Surrogate-model predictions

compound  space group  system  theory  result
wurtzite BeO  No. 186  migration of the S interstitial, doubly negative  ML-r2SCAN  migration barrier 2.35 eV
h-BN  No. 194  substitutional P impurity at the N site neighboring a substitutional Ge impurity at the B site  ML-estimated HSE06  binding energy of the complex for Ge$_\text{B}$[0] + P$_\text{N}$[0] → (Ge$_\text{B}$-P$_\text{N}$)[0] (energy released on pairing) 0.96 eV
4H-SiC  No. 186  F at an interstitial site neighboring a substitutional Cd impurity at the C site  estimated HSE06  binding energy of the complex for Cd$_\text{C}$[-] + F$_\text{i}$[-] → (Cd$_\text{C}$-F$_\text{i}$)[2-] (energy released on pairing) 0.49 eV
α-quartz SiO2  P3221  interstitial Cu next to interstitial N  ML-estimated HSE06  binding energy of the complex for Cu$_\text{i}$[-] + N$_\text{i}$[-] → (Cu$_\text{i}$-N$_\text{i}$)[2-] (energy released on pairing) -0.1 eV